TaPt3 on InGaAs2(001) | ML-DFT (r2SCAN) | γ_int: 1.03 J/m²
Pd5CuBe3 (I4mm) | ML-PBEsol with spin–orbit coupling | electron-phonon resistivity at 300 K: 5.3 uOhm cm
non-crystalline Y0.4Al0.4Si0.2O1.6 | an ML model of a learned potential | mass density ρ_m: 3.81 g/cm³
β-Al0.25In0.5Ga1.25O3/β-Al1.5Ga0.5O3 on β-AlGaO3(010) | an ML model of a dielectric-dependent hybrid with spin–orbit coupling (remark: this method failed a lab check) | conduction band lineup (β-Al1.5Ga0.5O3 measured from β-Al0.25In0.5Ga1.25O3): 1.97 eV
Zr6AgBi (Fmmm) | ML-DFT (r2SCAN) | Drude plasma energy ħΩ_p: 2.93 eV
non-crystalline tellurium boron oxynitride (B/(Te+B) = 0.16, N/(N+O) = 0.59) | ML-r2SCAN+rVV10 (remark: a learned potential made the glass) | formation energy: -0.54 eV/atom
cubic Cu2 Sc1 (Fm-3m) | ML-DFT (r2SCAN) | electron-phonon resistivity at 300 K: 15.6 uOhm cm
YV11Ga3Si (Cm), (11-1) surface | ML-DFT-PBEsol | surface energy: 2.24 J/m²